Estimates, from a fitted model

For each compound: ML-estimated hardness [GPa]; ML-estimated compression modulus [GPa]; ML-estimated formation enthalpy [eV/atom]; ML-estimated linear thermal expansion coefficient [10⁻⁶/K]; ML-estimated melting temperature [K]
La3SiMoBr3O8 | 4.34 70 -3.00 12.4 1516
SrAs2O6 | 5.4 114 -2.05 8.7 1532
Ta0.96Re0.04 | 2.31 208 -0.04 6.5 3022
GaBS | 7.2 84 -0.45 8.8 1250
Hf0.3Nb0.7B2 [P6/mmm] | 23.0 278 -0.85 6.7 3388
TbAs6 | 3.47 57 -0.45 12.0 1050
AuFe3 [I4/mmm] | 3.25 130 0.08 12.4 1427
ErSb2 | 2.52 62 -0.79 13.3 1532
Tb2Gd3Ga9B27 | 15.6 162 -0.43 8.1 1988
Ti1.2ReB0.8 [Pmmn] | 20.1 266 -0.71 6.9 2418
RbCaIr2 | 3.01 61 -0.07 16.2 1323
BGaPt2Ti2 | 9.2 212 -0.86 9.7 1724
Ti2Al0.2Sn0.8C | 4.04 152 -0.78 9.3 2156
Ni2Ge3 | 5.1 135 -0.25 14.1 1063
MgSiN2Sc0.01Yb0.01O0.03 [Pna21] | 16.7 181 -1.42 4.2 2149
CsRb2(OH)3 | 1.29 19.9 -1.44 27.8 642
GaMgO3 | 12.4 187 -2.53 8.4 1982
Co0.96Dy0.015Fe0.0043Ni0.0247SbS0.996 | 9.3 114 -0.44 10.3 1335
K9TbTe6 | 0.59 17.4 -1.26 27.5 1203
rhodium monoboride [Cmcm] | 14.2 262 -0.42 8.6 1963
RuSi0.8Ge0.2 | 11.8 205 -0.60 9.2 1923
TcPS | 11.3 166 -0.66 7.3 1645
Fe6.9Re0.1C3 | 11.2 199 0.05 9.0 1510
ZrSnI | 2.50 44.1 -0.77 15.7 1423